Values estimated by a neural network

With an ML model of a dielectric-dependent hybrid+SOC, we obtain for the potassium tantalate/K0.5Ag0.5Ta0.25Nb0.75O3 heterojunction, pseudomorphic on SrTiO3(001) (remark: this method failed a lab check) a conduction band offset Ec(K0.5Ag0.5Ta0.25Nb0.75O3) − Ec(KTaO3) of -0.51 eV. Calculations on the Sr0.5Pb0.5Ti0.75Ge0.25O3/lanthanum aluminate heterojunction, pseudomorphic on LaAlO3(001) with an ML model of a dielectric-dependent hybrid+SOC (remark: this method failed a lab check) yield a conduction band offset Ec(LaAlO3) − Ec(Sr0.5Pb0.5Ti0.75Ge0.25O3) of 1.83 eV. With an ML model of a dielectric-dependent hybrid+SOC, we obtain for the BaHf0.5Ti0.5O3/sodium tantalate heterojunction, pseudomorphic on SrTiO3(001) (remark: this method failed a lab check) a conduction band offset Ec(NaTaO3) − Ec(BaHf0.5Ti0.5O3) of -0.17 eV. With an ML model of a dielectric-dependent hybrid+SOC, we obtain for the YAl0.5Sc0.5O3/strontium germanate heterojunction, pseudomorphic on Ba0.5Pb0.5GeO3(001) (remark: this method failed a lab check) a conduction band offset Ec(SrGeO3) − Ec(YAl0.5Sc0.5O3) of -4.02 eV. With an ML model of a dielectric-dependent hybrid+SOC, we obtain for the Sr0.5Pb0.5TiO3/K0.5Na0.5SbO3 heterojunction, pseudomorphic on NaTa0.75Sb0.25O3(001) (remark: this method failed a lab check) a conduction band offset Ec(K0.5Na0.5SbO3) − Ec(Sr0.5Pb0.5TiO3) of -1.72 eV. Calculations on the LaAl0.75Sc0.25O3/BiGaO3 heterojunction, pseudomorphic on LaAlO3(001) with an ML model of a dielectric-dependent hybrid+SOC (remark: this method failed a lab check) yield a conduction band offset Ec(BiGaO3) − Ec(LaAl0.75Sc0.25O3) of -1.45 eV. With an ML model of a dielectric-dependent hybrid+SOC, we obtain for the Sr0.5Ca0.5TiO3/strontium zirconate heterojunction, pseudomorphic on LaAlO3(001) (remark: this method failed a lab check) a conduction band offset Ec(SrZrO3) − Ec(Sr0.5Ca0.5TiO3) of 1.57 eV. With an ML model of a dielectric-dependent hybrid+SOC, we obtain for the KTa0.25Sb0.75O3/AgTa0.25Nb0.75O3 heterojunction, pseudomorphic on NaSbO3(001) (remark: this method failed a lab check) a conduction band offset Ec(AgTa0.25Nb0.75O3) − Ec(KTa0.25Sb0.75O3) of -0.10 eV. With an ML model of a dielectric-dependent hybrid+SOC, we obtain for the β-In0.25Ga1.75O3/β-Al1.5In0.5O3 heterojunction, pseudomorphic on β-Al0.5Ga1.5O3(010) (remark: this method failed a lab check) a conduction band offset Ec(β-Al1.5In0.5O3) − Ec(β-In0.25Ga1.75O3) of 1.05 eV. With an ML model of a dielectric-dependent hybrid+SOC, we obtain for the PbZr0.75Ti0.25O3/lanthanum scandate heterojunction, pseudomorphic on BaSnO3(001) (remark: this method failed a lab check) a conduction band offset Ec(LaScO3) − Ec(PbZr0.75Ti0.25O3) of 1.95 eV. With an ML model of a dielectric-dependent hybrid+SOC, we obtain for the barium stannate/strontium zirconate heterojunction, pseudomorphic on Ba0.5Pb0.5TiO3(001) (remark: this method failed a lab check) a conduction band offset Ec(SrZrO3) − Ec(BaSnO3) of 2.55 eV. Calculations on the strontium stannate/La0.5Bi0.5Sc0.5In0.5O3 heterojunction, pseudomorphic on SrGeO3(001) with an ML model of a dielectric-dependent hybrid+SOC (remark: this method failed a lab check) yield a conduction band offset Ec(La0.5Bi0.5Sc0.5In0.5O3) − Ec(SrSnO3) of 0.64 eV. With an ML model of a dielectric-dependent hybrid+SOC, we obtain for the lead zirconate/Ba0.5Sr0.5HfO3 heterojunction, pseudomorphic on LaSc0.5In0.5O3(001) (remark: this method failed a lab check) a conduction band offset Ec(Ba0.5Sr0.5HfO3) − Ec(PbZrO3) of 1.40 eV. Calculations on the Ba0.5Pb0.5TiO3/yttrium scandate heterojunction, pseudomorphic on NaTaO3(001) with an ML model of a dielectric-dependent hybrid+SOC (remark: this method failed a lab check) yield a conduction band offset Ec(YScO3) − Ec(Ba0.5Pb0.5TiO3) of 3.38 eV. With an ML model of a dielectric-dependent hybrid+SOC, we obtain for the lead zirconate/barium germanate heterojunction, pseudomorphic on La0.5Bi0.5ScO3(001) (remark: this method failed a lab check) a conduction band offset Ec(BaGeO3) − Ec(PbZrO3) of -2.39 eV. Calculations on β-Al0.25In0.5Ga1.25O3/β-Al1.25In0.5Ga0.25O3 on β-Al0.25Ga1.75O3(001) with an ML model of a dielectric-dependent hybrid+SOC (remark: this method failed a lab check) yield a conduction band offset Ec(β-Al1.25In0.5Ga0.25O3) − Ec(β-Al0.25In0.5Ga1.25O3) of 0.64 eV. With an ML model of a dielectric-dependent hybrid+SOC, we obtain for the lanthanum indate/K0.5Na0.5Ta0.25Nb0.75O3 heterojunction, pseudomorphic on YScO3(001) (remark: this method failed a lab check) a conduction band offset Ec(K0.5Na0.5Ta0.25Nb0.75O3) − Ec(LaInO3) of -2.03 eV. With an ML model of a dielectric-dependent hybrid+SOC, we obtain for the β-Al0.75In0.25GaO3/β-Al1.5Ga0.5O3 heterojunction, pseudomorphic on β-Al0.75Ga1.25O3(−201) (remark: this method failed a lab check) a conduction band offset Ec(β-Al1.5Ga0.5O3) − Ec(β-Al0.75In0.25GaO3) of 0.75 eV. Calculations on CaHf0.25Ti0.75O3/Ba0.5Pb0.5TiO3 on NdScO3(001) with an ML model of a dielectric-dependent hybrid+SOC (remark: this method failed a lab check) yield a conduction band offset Ec(Ba0.5Pb0.5TiO3) − Ec(CaHf0.25Ti0.75O3) of -0.45 eV. With an ML model of a dielectric-dependent hybrid+SOC, we obtain for the SrTi0.75Ge0.25O3/potassium niobate heterojunction, pseudomorphic on LaAl0.75Y0.25O3(001) (remark: this method failed a lab check) a conduction band offset Ec(KNbO3) − Ec(SrTi0.75Ge0.25O3) of -0.84 eV. Calculations on Sr0.5Ca0.5SnO3/AgNbO3 on LaScO3(001) with an ML model of a dielectric-dependent hybrid+SOC (remark: this method failed a lab check) yield a conduction band offset Ec(AgNbO3) − Ec(Sr0.5Ca0.5SnO3) of -0.79 eV. With an ML model of a dielectric-dependent hybrid+SOC, we obtain for the Ba0.5Pb0.5Ti0.75Ge0.25O3/K0.5Ag0.5TaO3 heterojunction, pseudomorphic on GdScO3(001) (remark: this method failed a lab check) a conduction band offset Ec(K0.5Ag0.5TaO3) − Ec(Ba0.5Pb0.5Ti0.75Ge0.25O3) of 0.25 eV. With an ML model of a dielectric-dependent hybrid+SOC, we obtain for the β-Al0.75Ga1.25O3/β-Al1.25In0.5Ga0.25O3 heterojunction, pseudomorphic on β-Al0.75In0.5Ga0.75O3(010) (remark: this method failed a lab check) a conduction band offset Ec(β-Al1.25In0.5Ga0.25O3) − Ec(β-Al0.75Ga1.25O3) of -0.27 eV. Calculations on the β-AlIn0.25Ga0.75O3/β-Al0.5In0.5GaO3 heterojunction, pseudomorphic on β-Sc2O3(−201) with an ML model of a dielectric-dependent hybrid+SOC (remark: this method failed a lab check) yield a conduction band offset Ec(β-Al0.5In0.5GaO3) − Ec(β-AlIn0.25Ga0.75O3) of -0.53 eV.